Fm-3m Ag(110) contact on F-43m InSb(110) | ML-r²SCAN+rVV10 with HSE06 band edges (remark: this method failed a lab check) | Schottky barrier Φ_n: -0.11 eV
a-Ge48Zr26B15Se11 | ML-r2SCAN (remark: a learned potential made the glass) | DC dielectric constant: 21.1